About these data: all values are estimated by a machine-learned model of the named method and are neither calculated nor measured. Some random noise has been added.

Density functional theory with ML-HSE06 puts the binding energy E_b (neutral pair from neutral constituents, isolated defects minus complex) for B on Mg's site next to Li on Mg's site in MgO (Fm-3m) at 6.0 eV.
Estimated binding energy (positive if they attract) (between neutral defects) for a defect pair of a lithium dopant on a silicon site and a zirconium dopant on a silicon site in 4H-silicon carbide (ML-HSE06): 0.2 eV.
The ML-HSE06 pairing energy (neutral defects, isolated defects minus complex) for a vacancy of P next to interstitial vanadium in zinc-blende GaP (F-43m) is 2.86 eV.
In the case of the Al(i)–Pd(Ca) center in CaF2 (Fm-3m), the association energy (> 0 is attractive) for neutral defects from ML-HSE06 is 4.52 eV.
For copper on the molybdenum site paired with antimony on the molybdenum site in molybdenite (molybdenum disulfide) (P6₃/mmc), ML-HSE06 gives the pair binding energy (> 0 is attractive) for neutral defects as 0.7 eV.
Next is the vacancy–scandium complex (Va_As–Sc_Al) in zinc-blende AlAs, where ML-HSE06 puts the binding energy E_b for neutral pair from neutral constituents (energy cost of separating the pair) at about 1.3 eV.
Within the ML-HSE06 approximation, the Eb (neutral pair from neutral constituents, positive = bound) for the Si(O)–Y(Hf) pair in m-HfO2 takes the value 1.2 eV.
The table lists the ML-HSE06 pairing energy (neutral defects, isolated defects minus complex) for Zr on Ga's site next to interstitial Cr in wurtzite GaN (P63mc) as 0.7 eV.
If you need the binding energy (positive if they attract) (between neutral defects) for the Sc-N pair (Scᵢ–Nᵢ) in cassiterite (SnO₂), ML-HSE06 gives 3.9 eV.
If ML-HSE06 is used for the (Cr(Ti)–Mn(Ti)) defect complex in rutile titanium dioxide, the resulting binding energy of the complex (positive if bound) for neutral pair from neutral constituents is about 0.8 eV.
